Estimates for ideal, clean interfaces

compound & theory & remark & work of separation per unit area [J m-2] \\
\hline
hexagonal Cr2AlC (0001)/trigonal AlPO4 (0001) interface & estimated r2SCAN+rVV10 & this method failed a lab check: work of separation & 1.89 \\
orthorhombic Pt2Ge3 (100)/rhombohedral NaYS2 (10-11) interface & estimated r2SCAN+rVV10 & this method failed a lab check: work of separation & 1.11 \\
hexagonal Be (10-11)/cubic CsCl (110) interface & estimated r2SCAN+rVV10 & this method failed a lab check: work of separation & 0.35 \\
fcc Cu (110)/rhombohedral Ni3Se2 (10-11) interface & estimated r2SCAN+rVV10 & - & 1.78 \\
monoclinic CuAl (001)/tetragonal PbTiO3 (100) interface & estimated r2SCAN+rVV10 & this method failed a lab check: work of separation & 2.17 \\
I4/mmm NbPd3(101) on I4/mcm SrS2(112) & estimated r2SCAN+rVV10 & this method failed a lab check: work of separation & 2.74 \\
P63/mmc BaNiO3(11-20) on I4/mmm Sr4P2O(001) & estimated r2SCAN+rVV10 & - & 1.41 \\
tetragonal Sn (100)/hexagonal Zr5Ge3 (10-10) interface & estimated r2SCAN+rVV10 & - & 2.54 \\
cubic Fe (110)/orthorhombic NbB (111) interface & estimated r2SCAN+rVV10 & - & 4.72 \\
orthorhombic TiGe2 (010)/L12 ThRh3 (111) interface & estimated r2SCAN+rVV10 & - & 3.34 \\
B2 TbZn (111)/tetragonal Ni3P (101) interface & estimated r2SCAN+rVV10 & - & 3.47 \\
P-421m AgYTe2(001) on P212121 Ag2SiO3(001) & estimated r2SCAN+rVV10 & - & 1.31 \\